Estimates from a network trained on simulations for materials that may not exist (not calculations).

| formula | symmetry | system | theory | remark | result |
|---|---|---|---|---|---|
| Sr2Ge2Si | Fmmm | - | ML-r2SCAN | - | single-crystal elastic constant C11 94 GPa |
| Sr3ZnTa2O9 | P-3m1 | at 300 K | ML-r2SCAN | - | median heat-carrier lifetime 1.49 ps |
| Ta6Fe2As9Ir14Se6 | Cmmm | - | ML-r2SCAN | - | density of states at the Fermi level 0.310 per eV per atom |
| V2ZrSrO8 | P2/m | - | ML-r2SCAN shifted to the HSE06 gap | - | index of refraction for c-polarized light (589 nm) 2.05 |
| C12H8CoCuN8O4 | C2/c | - | ML-r2SCAN+rVV10 | - | ΔE to next VB (same spin) 0.006 eV |
| SrMnAs2O8 | C2/m | - | ML-r2SCAN+U shifted to the HSE06 gap | - | direct-transition absorption onset at α = 1 × 10⁴ cm⁻¹ 3.77 eV |
| Pd6Sr3Si4P2 | Immm | - | ML-r2SCAN | - | bulk resistivity × electron mean free path 20.1 ×10⁻¹⁶ Ω m² |
| Ru(0001) in contact with molybdenum disilicide-structured WSi2(101) | - | - | ML-r2SCAN+rVV10 | this method failed a lab check | Young–Dupré contact angle 65 degrees |